These calculated values have been blurred a little, so none is exact

approximate hybrid DFT (HSE06) predicts that a defect pair of an interstitial nitrogen atom and an interstitial carbon atom in Si-I (remark: at or just beyond a band edge in HSE06) has a transition level above valence band (+1/0) of 0.26 eV. approximate hybrid DFT (HSE06) gives Cl on C's site next to Mg on Si's site in 4H-SiC [P63mc] a transition level above valence band (0/-1) of 2.52 eV. approximate hybrid DFT (HSE06) predicts that Ag on Zn's site next to S on O's site in wurtzite ZnO [P63mc] has a transition level above valence band (0/-1) of 1.21 eV. approximate hybrid DFT (HSE06) predicts that a defect pair of a substitutional magnesium impurity at the silicon site and a substitutional carbon impurity at the silicon site in β-Si3N4 [P6_3/m] (remark: some electrons of C_Si–Mg_Si(-4) may be the host's own; C_Si–Mg_Si(-4) may not be converged) has a transition level above valence band (-2/-4) of 5.19 eV. approximate hybrid DFT (HSE06) predicts that a substitutional tungsten impurity at the hafnium site in polar orthorhombic HfO2 [Pca2_1] has a transition level above valence band (-1/-3) of 5.18 eV. approximate hybrid DFT (HSE06) gives C on Ga's site next to interstitial H in wurtzite GaN [P63mc] a transition level above valence band (+2/0) of 2.19 eV. approximate hybrid DFT (HSE06) gives a defect pair of an oxygen interstitial and a substitutional fluorine impurity at the oxygen site in β-Ga2O3 [C2/m] (remark: the host may rearrange around F_O–O_i(+2); the host may rearrange around F_O–O_i(+1)) a transition level above valence band (+2/+1) of 1.1 eV.